Task: estimate the ML-HSE06 result for hexagonal Nd$_{3}$NiAlS$_{7}$ (P6$_{3}$).
Answer: ε$_{∞}$ 6.23

Q: What does ML-HSE06 give for triclinic Fr$_{2}$LiTbBr$_{2}$Cl$_{4}$ (P$\bar{1}$)?
A: The ε$_{∞}$ is 2.88.

Task: estimate the ML-r²SCAN result for triclinic Y$_{7}$Cu$_{3}$Te$_{12}$ (P1).
Answer: ε$_{∞}$ 9.8

Q: What does ML-r2SCAN+U and HSE06 give for monoclinic CsOs$_{2}$F$_{7}$ (P2/m)?
A: The ε$_{∞}$ is 2.86.

Task: estimate the ML-HSE06 result for hexagonal CsAcS$_{2}$ (P6$_{3}$/mmc).
Answer: ε$_{∞}$ 4.13

Q: What does ML-r2SCAN and r2SCAN+rVV10 give for N2P (C2/m)?
A: The ε$_{∞}$ is 3.92.

Task: estimate the ML-r2SCANh result for monoclinic BaLaFeTiO$_{6}$ (P2).
Answer: ε$_{∞}$ 5.35

Task: estimate the ML-r²SCAN result for Ba3U2VS9 (P-3m1).
Answer: r2SCAN electronic dielectric constant 10.0